| formula | symmetry | system | method | remark | result |
|---|---|---|---|---|---|
| Ho15Sc5Nb3In9 | I4/mcm | - | ML-r2SCAN | - | modulus of rigidity 35.3 GPa |
| rhombohedral CaPtF6(11-20)/monoclinic Ga2O3(100) stack | - | - | ML-r2SCAN+rVV10 with HSE06 band edges | - | band offset VBM(CaPtF6) − VBM(Ga2O3) -0.92 eV |
| Pm-3m KTaO3(110) on P-3m1 HfS2(0001), fit 2 | - | - | ML-r2SCAN+rVV10 with HSE06 band edges | - | band offset VBM(KTaO3) − VBM(HfS2) -0.87 eV |
| Co0.92P0.05B0.03 metallic glass | - | - | ML-r2SCAN | a learned potential made the glass | energy of formation 0.06 eV/atom |
| Sr(ZnO)2(PO4)2·4H2O | Cc | - | ML-r2SCAN+U | - | hole eff. mass 11.5 m₀ |
| CaHf(BO3)2 | R-3 | - | ML-r2SCAN | - | high-frequency dielectric constant ε∞ (r2SCAN) 3.19 |
| amorphous As24Si29S47 | - | - | ML-r2SCAN+D3 | a learned potential made the glass | ΔEf -0.37 eV/atom |
| Fm-3m LaSb(100) on P4/nmm SnO(001) | - | - | ML-r2SCAN+rVV10 with HSE06 band edges | this method failed a lab check | n-SBH -0.14 eV |
| CsHoSe2 | R-3m | - | ML-r2SCAN and r2SCAN+rVV10 | - | electronic dielectric constant 5.11 |
| LiInSe2 | Pna21 | Mg on Li's site, in the growth that favours it most | ML-r2SCAN+rVV10 with HSE06 band edges | further charges may be stable | energy of defect formation with the Fermi level at the gap centre -0.20 eV |
| Y7B3 | R-3m | - | ML-r2SCAN | - | bulk modulus K 53 GPa |
| B6H6CrN4O2 | P-1 | - | ML-HSE06 | - | predicted band gap Eg 2.99 eV |
| W3Si2O13 | P31m | - | ML-r2SCAN+U | without LO-TO splitting | top zone-centre optical mode 1163 cm-1 |
| Cs2Pd3Se4 | Fddd | Cs vacancy | ML-r2SCAN+rVV10 with HSE06 band edges | further charges may be stable | acceptor ionization energy (0/1−) 0.27 eV |
| Os2WIn (111) | Fm-3m | - | ML-r2SCAN | - | work function 4.60 eV |
| K4HgP2 | R-3m | - | ML-r2SCAN+rVV10 | without LO-TO splitting | top zone-centre optical mode 338 cm-1 |
| a-Si0.8La0.07Ta0.08Ca0.05Ox | - | - | ML-r2SCAN with HSE06's shift | a learned potential made the glass; this method failed a lab check | predicted Tauc gap energy ET 5.91 eV |
| TbHo3Ag20Te16 | P2 | - | ML-r2SCAN | 4f levels left out | predicted band gap Eg 0.73 eV |
| Ag6Ge2O7 | P321 | - | ML-r2SCAN | - | predicted band gap Eg 0.28 eV |
| Gd2SnS5 | Pnma | - | ML-r2SCAN+rVV10 | - | bulk modulus K 81 GPa |
| Gd2Pb2O7 | Amm2 | - | ML-r2SCAN | - | bulk modulus K 140 GPa |
| a-Si0.52Mg0.28Ta0.2O1.82 | - | - | ML-r2SCAN | a learned potential made the glass | ΔEf -2.93 eV/atom |
| β-Al1.5In0.25Ga0.25O3/β-AlIn0.25Ga0.75O3 on β-AlGaO3(001) | - | - | an ML model of a dielectric-dependent hybrid+SOC | this method failed a lab check | band offset VBM(β-Al1.5In0.25Ga0.25O3) − VBM(β-AlIn0.25Ga0.75O3) -0.16 eV |
| SnSc3Zr2N4 | P6_3/mmc | - | ML-r2SCAN | - | ΔHf -1.79 eV/atom |
| a-Te0.58S0.34Sb0.08 | - | - | ML-r2SCAN+rVV10 | a learned potential made the glass | energy of formation 0.07 eV/atom |
| ZrO2 with a largely disordered Au3Al overlayer, with 7 interfacial O atoms per nm² | - | - | ML-r2SCAN | a learned potential made the glass | unrelaxed interfacial separation energy per unit area 4.45 J/m² |
| fluorite-type PtIn2(111) deposited on cubic InP(111)B | - | - | ML-r2SCAN+rVV10 with HSE06 band edges | this method failed a lab check | n-SBH 0.54 eV |
| Hf(TeO3)2 | R-3 | - | ML-HSE06 | - | electronic dielectric constant 3.58 |
| KNaSb2O4 | C2 | - | ML-r2SCAN | - | modulus of rigidity 16.9 GPa |
| NiB/CdTe(001) | - | - | ML-r2SCAN with HSE06 band edges | this method failed a lab check | n-SBH 0.39 eV |
| Ba2HfS4 | I4/mmm | neutral S vacancy defect, S-rich growth conditions | ML-r2SCAN+rVV10 | - | ΔEf 2.87 eV |
| Y7Mg8ThO24 (10-2) | Pm | - | ML-r2SCAN | - | surface energy 1.25 J/m² |